Estimates, from a fitted model

Columns: ML-estimated modulus of compression [GPa]; ML-estimated Young's modulus [gigapascals]; ML-estimated Debye temperature [K]
Ca₇TaSi₂N₉, 109, 144, 497
Mn₃Ga₂(SiO₄)₃, 172, 206, 633
Rb₂SrBF₇, 32.4, 36.4, 251
Cs₂SiSb₂, 14.7, 18.2, 123
CsFeO2, 59, 64, 283
BaYb₂O₄, 119, 151, 351
CsSn₀.₉Pb₀.₁S₃, 15.4, 20.9, 155
La3Al2CuGe3, 76, 108, 309
Rb₂SnCl₅.₇Br₀.₃, 12.4, 16.4, 154
BiAu₃O₆, 107, 106, 254
Ta₀.₉W₀.₁, 207, 208, 267
Mn₉Al₄Ag₃Pd₃, 94, 130, 312
Nb₂Zn₂Cu₂S₉, 45.7, 64, 285
Rb₂NaTlF₆, 37.7, 50, 257
LaMn0.62Ga0.38O3, 158, 168, 425
Cs₇Mn₂Ni₃Br₁₇, 15.3, 17.8, 125
Cu₄Ag₃F₁₁, 60, 47.4, 253
Sc₂NiC₂, 148, 184, 512
Hf₃Fe₈F, 160, 200, 377
I2MgO8Si, 40.6, 72, 336
ZrSe1.1S0.9, 36.9, 60, 238
FeH₇NO₅PTi₃, 76, 96, 494
Ca₂Cr₄Te₃S₈, 51, 64, 275
KZnNiH5, 22.6, 37.6, 312
Sm₂CaAl₂O₇, 173, 260, 604
LaFe₅, 93, 118, 311
V4GeO8, 192, 203, 585
Zn₃O₂, 111, 109, 364
Eu₃AgP₃, 52, 81, 242
SrZnAsF, 62, 83, 323
NiSbS₃, 40.5, 65, 250
Mo₀.₄Pt₀.₆, 282, 347, 366